Calculated results with some random noise added

cubic Sc2O3, Si_Sc-Si_Sc pair / approximate HSE06 (remark: some electrons of Si_Sc–Si_Sc(-4) may be the host's own) / energy lowering upon pairing, Si_Sc(-1) + Si_Sc(-1) + 2 e⁻ → Si_Sc–Si_Sc(-4): 1.35 eV
hexagonal La2O3 [P-3m1], nearest-neighbor pair of the lanthanum vacancy and an Al_La substitution / approximate HSE06 (remark: the host may rearrange around Al_La–v_La(-1); Al_La–v_La can rearrange into a lower defect; the host may rearrange around v_La(-1)) / reaction energy gain for Al_La(0) + v_La(-1) → Al_La–v_La(-1): 0.57 eV
2H-AlN, Hf on Al's site next to Zr on Al's site / approximate HSE06 / complex binding energy with E_F at mid-gap: -0.83 eV
4H-SiC, P_Si-H_i pair / approximate HSE06 / binding energy of the pair in charge state 0: 0.66 eV
Si2N2O [Cmc21], nearest-neighbour pair of C at a site normally held by N and a single N vacancy / approximate HSE06 (remark: C_N–v_N(0) can rearrange into a lower defect; C_N–v_N can rearrange into a lower defect; v_N(0) can rearrange into a lower defect; v_N can rearrange into a lower defect) / neutral binding energy: 1.35 eV
zinc-blende GaSb, complex of a Si atom occupying a Sb site and Zn in place of one Ga atom / approximate HSE06 / binding energy (positive if they attract) (between neutral defects): 0.24 eV
C [Fd-3m], As_C substitutional defect and P at a site normally held by C on neighbouring sites / approximate HSE06 (remark: As_C–P_C(-2) has rearranged away from the named sites; the host may rearrange around As_C–P_C(-2)) / energy released by the reaction As_C(0) + P_C(0) + 2 e⁻ → As_C–P_C(-2): 2.66 eV
hexagonal BN, Be occupying one B site next to a single H interstitial / approximate HSE06 / Fermi-level-dependent binding energy at the valence band's top: 1.29 eV
Hf0.5Zr0.5O2 in hafnia's polar orthorhombic form, with Hf and Zr in alternate (001) planes, complex of an extra H atom between lattice sites and Y substituting for Zr at nearest-neighbour separation / approximate HSE06 / binding energy of the complex formed via Y_Zr(-1) + H_i(+1) → Y_Zr–H_i(0): 0.04 eV
c-Si, one Bi atom in place of a host Si atom with one N atom in an interstitial position as its nearest neighbour / approximate HSE06 / binding energy (positive if they attract) (Bi_Si(+1) + N_i(0) → Bi_Si–N_i(+1)): 0.41 eV
monoclinic HfO2, single Ca atom replacing Hf immediately neighbouring the Ca_Hf substitutional defect / approximate HSE06 / complex binding energy with E_F at the conduction band's bottom: -0.87 eV
wurtzite GaN [P63mc], one Ge atom in place of a host Ga atom adjacent to a single H interstitial / approximate HSE06 / energy lowering upon pairing, Ge_Ga(+1) + H_i(-1) → Ge_Ga–H_i(0): 0.89 eV
rhombohedral LaAlO3 [R-3c], first-neighbour pair formed by F substituting for O and interstitial H / approximate HSE06 / stabilization energy of the pair in F_O(+1) + H_i(-1) → F_O–H_i(0): 0.87 eV
α-quartz SiO2, nearest-neighbor pair of a Na atom at an interstitial site and N on the O site / approximate HSE06 / binding energy when E_F lies at mid-gap: 1.31 eV
In0.5Ga0.5As, with In and Ga in alternate (001) planes (the real alloy is mostly random), substitutional Si on the Ga sublattice next to a missing Ga atom / approximate HSE06 (remark: Si_Ga–v_Ga(-2) can rearrange into a lower defect; Si_Ga–v_Ga can rearrange into a lower defect; v_Ga can rearrange into a lower defect) / energy lowering upon pairing, Si_Ga(+1) + v_Ga(-3) → Si_Ga–v_Ga(-2): 1.03 eV
monoclinic ZrO2, complex of Cl at an O site and Ta substituting for Zr / approximate HSE06 (remark: the host may rearrange around Cl_O(+3)) / energy gain upon Cl_O(+3) + Ta_Zr(+1) → Cl_O–Ta_Zr(+4): -0.32 eV
rock-salt MgO, Al on Mg's site next to N on O's site / approximate HSE06 / energy released by the reaction Al_Mg(+1) + N_O(-1) → Al_Mg–N_O(0): 0.73 eV